ML-r²SCAN with hybrid band edges gives the a-PrYO3/Ge interface (remark: a learned potential made the glass; this method failed a lab check; 4f levels left out) an electron tunneling barrier of 2.6 eV.
ML-r²SCAN with hybrid band edges predicts that amorphous Ga0.8Ti0.2O1.6 on monolayer MoTe2 (remark: a learned potential made the glass; this method failed a lab check) has an electron tunneling barrier of 0.2 eV.
ML-r²SCAN with hybrid band edges gives the a-Ra2Ta2O7/4H-SiC interface (remark: a learned potential made the glass; this method failed a lab check) an electron tunneling barrier of 0.4 eV.
ML-r²SCAN with hybrid band edges gives the a-Ga0.9Sc0.1O0.91N0.39/GaN interface (remark: a learned potential made the glass; this method failed a lab check) an electron tunneling barrier of 0.2 eV.
ML-r²SCAN with hybrid band edges predicts that the a-Zr0.9P0.1O2.05/GaN interface (remark: a learned potential made the glass; this method failed a lab check) has an electron tunneling barrier of 1.6 eV.
ML-r²SCAN with hybrid band edges gives the a-Zn0.5Zr0.5O1.09N0.27/single-layer WS2 interface (remark: a learned potential made the glass; this method failed a lab check) an electron tunneling barrier of 1.5 eV.
ML-r²SCAN with hybrid band edges predicts that the a-Ge0.7Ta0.3O2.15/4H-SiC interface (remark: a learned potential made the glass; this method failed a lab check) has an electron tunneling barrier of 0.6 eV.
ML-r²SCAN with hybrid band edges gives the a-Ga0.8Ge0.2O1.4/GaN interface (remark: a learned potential made the glass; this method failed a lab check) an electron tunneling barrier of 0.4 eV.
ML-r²SCAN with hybrid band edges gives the a-Zr0.6Hf0.4O2/Si interface (remark: a learned potential made the glass; this method failed a lab check) an electron tunneling barrier of 1.2 eV.
ML-r²SCAN with hybrid band edges predicts that the a-Mg0.8Ta0.2O1.8N0.2/GaN interface (remark: a learned potential made the glass; this method failed a lab check) has an electron tunneling barrier of 1.7 eV.
ML-r²SCAN with hybrid band edges gives the a-Zn0.8Sm0.2O0.94N0.1/InAs interface (remark: a learned potential made the glass; this method failed a lab check; 4f levels left out) an electron tunneling barrier of 1.3 eV.
ML-r²SCAN with hybrid band edges gives the a-Hf0.7B0.3O1.59N0.18/4H-SiC interface (remark: a learned potential made the glass; this method failed a lab check) an electron tunneling barrier of 1.0 eV.
ML-r²SCAN with hybrid band edges predicts that amorphous Si0.6In0.4O1.54N0.17 on 4H-SiC (remark: a learned potential made the glass; this method failed a lab check) has an electron tunneling barrier of -0.4 eV.
ML-r²SCAN with hybrid band edges predicts that the a-Hf0.6Nb0.4O2.2/SiGe interface (remark: a learned potential made the glass; this method failed a lab check) has an electron tunneling barrier of 1.0 eV.
ML-r²SCAN with hybrid band edges predicts that the a-Ho0.6Zr0.4O1.7/4H-SiC interface (remark: a learned potential made the glass; this method failed a lab check; 4f levels left out) has an electron tunneling barrier of 0.2 eV.
ML-r²SCAN with hybrid band edges gives the a-Zr0.7Al0.3O1.85/InP interface (remark: a learned potential made the glass; this method failed a lab check) an electron tunneling barrier of 2.4 eV.
ML-r²SCAN with hybrid band edges predicts that the a-Ti0.8Zr0.2O2/Si3Ge interface (remark: a learned potential made the glass; this method failed a lab check) has an electron tunneling barrier of 0.4 eV.
ML-r²SCAN with hybrid band edges gives the a-Nb0.6Ge0.4O2.3/single-layer WSe2 interface (remark: a learned potential made the glass; this method failed a lab check) an electron tunneling barrier of -0.1 eV.
ML-r²SCAN with hybrid band edges predicts that the a-Si0.9Al0.1O1.19N0.51/InGaAs2 interface (remark: a learned potential made the glass; this method failed a lab check) has an electron tunneling barrier of 4.1 eV.
ML-r²SCAN with hybrid band edges predicts that the a-Be0.7Y0.3O1.15/4H-SiC interface (remark: a learned potential made the glass; this method failed a lab check) has an electron tunneling barrier of 1.2 eV.
ML-r²SCAN with hybrid band edges predicts that amorphous B0.8Y0.2O1.5 on 4H-SiC (remark: a learned potential made the glass; this method failed a lab check) has an electron tunneling barrier of 2.5 eV.
ML-r²SCAN with hybrid band edges predicts that the a-Al2Ca2O5/Ga2AsP interface (remark: a learned potential made the glass; this method failed a lab check) has an electron tunneling barrier of 1.6 eV.
ML-r²SCAN with hybrid band edges gives the a-Ca0.8Zr0.2O1.2/GaN interface (remark: a learned potential made the glass; this method failed a lab check) an electron tunneling barrier of 1.3 eV.
ML-r²SCAN with hybrid band edges gives the a-Hf0.9Al0.1O1.95/GaAs interface (remark: a learned potential made the glass; this method failed a lab check) an electron tunneling barrier of 2.1 eV.
ML-r²SCAN with hybrid band edges predicts that the a-Be0.9Er0.1O1.05/Si interface (remark: a learned potential made the glass; this method failed a lab check; 4f levels left out) has an electron tunneling barrier of 2.6 eV.
ML-r²SCAN with hybrid band edges predicts that the a-Dy0.6Y0.4O1.5/4H-SiC interface (remark: a learned potential made the glass; this method failed a lab check; 4f levels left out) has an electron tunneling barrier of -0.2 eV.
ML-r²SCAN with hybrid band edges gives the a-Zr0.7Mg0.3O1.7/SiGe interface (remark: a learned potential made the glass; this method failed a lab check) an electron tunneling barrier of 1.8 eV.
ML-r²SCAN with hybrid band edges gives the a-La0.6Ba0.4O1.3/4H-SiC interface (remark: a learned potential made the glass; this method failed a lab check) an electron tunneling barrier of -0.3 eV.
ML-r²SCAN with hybrid band edges predicts that the a-Al0.9Sm0.1O1.5/GaN interface (remark: a learned potential made the glass; this method failed a lab check; 4f levels left out) has an electron tunneling barrier of 2.5 eV.
ML-r²SCAN with hybrid band edges gives amorphous Ga2O3 on Ga2AsP (remark: a learned potential made the glass; this method failed a lab check) an electron tunneling barrier of -0.5 eV.
ML-r²SCAN with hybrid band edges gives the a-MgTiO3/single-layer MoS2 interface (remark: a learned potential made the glass; this method failed a lab check) an electron tunneling barrier of 1.8 eV.
ML-r²SCAN with hybrid band edges predicts that the a-Sc0.5Si0.5O0.39N0.91/Si interface (remark: a learned potential made the glass; this method failed a lab check) has an electron tunneling barrier of 1.3 eV.